Read every value below as a machine-learned estimate of what the stated method would give, not as a calculation or measurement. Some random noise has been added.

Q: What is the ML-estimated r²SCAN+rVV10 relaxed separation energy per unit area for Ag (001) on RuB₂ (110) (ruthenium diboride structure) with 6.1 chlorine atoms per square nanometre between them (remark: this method has passed no lab check, and failed one on pairs that react)? A: 0.71 J m-2.
The ML-estimated r²SCAN prediction for the relaxed work of separation of an overlayer of Nb (110) on TiAl-terminated Ti₃AlN (111) (antiperovskite structure) with 8.0 atoms/nm² of titanium at the buried interface (remark: not checked against measurements) is 3.01 J m-2.
Using ML-estimated r²SCAN, we find that the solute segregation energy (energy with the dopant at its preferred interface site less that with it in the semiconductor) for the chlorine interstitial placed at the TaAl₃ (relaxed from COD 4312726)-on-Si (001) interface (remark: an idealized interface) is about -1.7 eV.
For reference, the ML-estimated r²SCAN interfacial dopant segregation energy for an interstitial chromium atom located at the Si (111)/Re boundary (remark: an idealized interface) is -2.04 eV.
Note that the ML-estimated HSE binding energy Eb for neutral pair from neutral constituents (positive if bound) for a defect pair of substitutional vanadium and substitutional Sn in diamond-cubic Ge is 0.23 eV.
The ML-estimated r²SCAN+rVV10 number for the relaxed separation work (lower of the values for leaving the impurity on the film or on the substrate) of CoAl (110) in contact with TiSi₂ (111) (C54 structure) across an interface containing 1.1e15 atoms/cm² of carbon (remark: this method has passed no lab check, and failed one on pairs that react) is 2.47 J m-2.
Entry for Nb on Ge's site next to interstitial Sc in zinc-blende SiGe (F-43m, an ordered alloy): ML-estimated HSE association energy (positive if bound) for neutral defects = about 1.6 eV.
If ML-estimated HSE is used for the Ag_i–S_i pair in alpha-gallium mononitride, the resulting binding energy (positive if they attract) (between neutral defects) is 2.4 eV.
